# Neural-network predictions for materials that may not exist

When Ga0.6875In0.3125As/In0.3125Ga0.6875As0.5P0.5 on a (001) GaAs substrate is calculated with ML-HSE06 with spin–orbit coupling (remark: this method failed a lab check), the electron barrier from the first layer into the second is 0.29 eV.

We ran ML-HSE06 with spin–orbit coupling on Ga0.4375In0.5625As/Al0.25Ga0.75As0.9375Sb0.0625 on a (001) In0.875Al0.125As substrate (remark: this method failed a lab check) and found that its electron barrier from the first layer into the second is 0.38 eV.

We ran ML-HSE06 with spin–orbit coupling on GaAs/Ga0.5625Al0.4375As on a (001) InP substrate (remark: this method failed a lab check) and found that its electron barrier from the first layer into the second is 0.41 eV.

When In0.5625Al0.1875Ga0.25As0.4375P0.5625/Al0.5In0.5As on a (001) InAs0.625P0.375 substrate is calculated with ML-HSE06 with spin–orbit coupling (remark: this method failed a lab check), the electron barrier from the first layer into the second is 0.12 eV.

We ran ML-HSE06 with spin–orbit coupling on ZnSe/In0.375Al0.625P on GaAs(001) (remark: this method failed a lab check) and found that its electron barrier from the first layer into the second is 0.01 eV.

When Cd0.8125Zn0.1875Se/Al0.6875In0.3125As on a (001) InP substrate is calculated with ML-HSE06 with spin–orbit coupling (remark: this method failed a lab check), the electron barrier from the first layer into the second is 0.84 eV.

When Ge0.59375Si0.40625/Ge0.21875Si0.78125 on a (001) Si substrate is calculated with ML-HSE06 with spin–orbit coupling (remark: this method failed a lab check), the electron barrier from the first layer into the second is -0.14 eV.

We ran ML-HSE06 with spin–orbit coupling on ZnO/In0.25Al0.75N on ZnO(0001) (remark: this method failed a lab check) and found that its electron barrier from the first layer into the second is 0.49 eV.

When InSb/Al0.4375Ga0.5625Sb on GaAs(001) is calculated with ML-HSE06 with spin–orbit coupling (remark: this method failed a lab check), the electron barrier from the first layer into the second is 0.46 eV.

We ran ML-HSE06 with spin–orbit coupling on ZnS0.3125Se0.1875Te0.5/Ga0.375Al0.625As on a (110) In0.4375Al0.5625As substrate (remark: this method failed a lab check) and found that its electron barrier from the first layer into the second is -0.01 eV.

When Ge0.875Si0.125/Ge0.25Si0.75 on a (001) Si substrate is calculated with ML-HSE06 with spin–orbit coupling (remark: this method failed a lab check), the electron barrier from the first layer into the second is -0.25 eV.

When Ga0.125In0.875As/Al0.1875In0.8125As on a (001) InP substrate is calculated with ML-HSE06 with spin–orbit coupling (remark: this method failed a lab check), the electron barrier from the first layer into the second is 0.25 eV.

When AlSb0.375As0.625/In0.5Al0.4375Ga0.0625As on a (110) AlAs0.4375Sb0.5625 substrate is calculated with ML-HSE06 with spin–orbit coupling (remark: this method failed a lab check), the electron barrier from the first layer into the second is -0.57 eV.

When Ga0.9375In0.0625N/GaN on a (0001) GaN substrate is calculated with ML-HSE06 with spin–orbit coupling (remark: this method failed a lab check), the electron barrier from the first layer into the second is 0.17 eV.

When InAs/In0.1875Ga0.8125As0.1875Sb0.8125 on a (001) In0.8125Al0.1875P substrate is calculated with ML-HSE06 with spin–orbit coupling (remark: this method failed a lab check), the electron barrier from the first layer into the second is 0.80 eV.

We ran ML-HSE06 with spin–orbit coupling on GaP0.5625As0.4375/Al0.5625Ga0.4375As0.1875P0.8125 on a (110) Ge substrate (remark: this method failed a lab check) and found that its electron barrier from the first layer into the second is -0.10 eV.

When In0.75Ga0.25As0.8125P0.1875/Al0.375In0.625As on a (110) InP substrate is calculated with ML-HSE06 with spin–orbit coupling (remark: this method failed a lab check), the electron barrier from the first layer into the second is 0.37 eV.

We ran ML-HSE06 with spin–orbit coupling on GaSb0.3125As0.6875/Al0.9375In0.0625P on a (001) GaAs substrate (remark: this method failed a lab check) and found that its electron barrier from the first layer into the second is -0.35 eV.

We ran ML-HSE06 with spin–orbit coupling on AlP0.1875As0.8125/Al0.6875Ga0.3125As0.5625P0.4375 on a (001) GaAs substrate (remark: this method failed a lab check) and found that its electron barrier from the first layer into the second is 0.04 eV.

We ran ML-HSE06 with spin–orbit coupling on Ga0.125In0.875As/InP on a (001) GaSb substrate (remark: this method failed a lab check) and found that its electron barrier from the first layer into the second is 0.48 eV.

We ran ML-HSE06 with spin–orbit coupling on InP/Mg0.5Hg0.5S on a (001) AlAs0.55Sb0.45 substrate (remark: this method failed a lab check) and found that its electron barrier from the first layer into the second is -0.26 eV.

We ran ML-HSE06 with spin–orbit coupling on Ga0.75In0.25As/In0.0625Al0.625Ga0.3125As on a (001) AlAs0.6875Sb0.3125 substrate (remark: this method failed a lab check) and found that its electron barrier from the first layer into the second is 0.67 eV.

When Sn0.0625Si0.9375/Ge0.53125Si0.46875 on a (001) GaAs substrate is calculated with ML-HSE06 with spin–orbit coupling (remark: this method failed a lab check), the electron barrier from the first layer into the second is 0.32 eV.

When Ga0.5In0.5Sb/AlP0.8125As0.1875 on a (001) In0.375Ga0.625Sb substrate is calculated with ML-HSE06 with spin–orbit coupling (remark: this method failed a lab check), the electron barrier from the first layer into the second is -0.36 eV.